Surrogate-model predictions

F4̄3m ZnS(100) with a P4̄3m Cu₃TaSe₄(100) overlayer; estimated r2SCAN+rVV10; ideal work of separation (W_sep) 0.8 J m-2
R32 Ni₃S₂(011̄2) with a Fm3̄m Ag(110) overlayer; estimated r2SCAN+rVV10; ideal work of separation (W_sep) 2.4 J m-2
R3̄m KYS₂(0001) with a P6₃/mmc Nb₄AlC₃(0001) overlayer; estimated r2SCAN+rVV10 (remark: this method failed a lab check: work of separation); ideal work of separation (W_sep) 0.3 J m-2
R3m KNO₃(112̄0) with a Cmcm VB(111) overlayer; estimated r2SCAN+rVV10 (remark: this method failed a lab check: work of separation); ideal work of separation (W_sep) 1.2 J m-2
Fm-3m CoSi2(110) on F-43m DyNiSb(100); estimated r2SCAN+rVV10 (remark: this method failed a lab check: work of separation); ideal work of separation (W_sep) 2.5 J m-2
P63/mmc Zr2N2S(0001) on Fm-3m PbS(111); estimated r2SCAN+rVV10; ideal work of separation (W_sep) 0.4 J m-2
R3̄m RbHoS₂(0001) with a R3̄m TlErS₂(0001) overlayer; estimated r2SCAN+rVV10; ideal work of separation (W_sep) 0.7 J m-2
R3̄m CuGaO₂(011̄2) with an I4/mcm Ba₃TiS₅(001) overlayer; estimated r2SCAN+rVV10; ideal work of separation (W_sep) 1 J m-2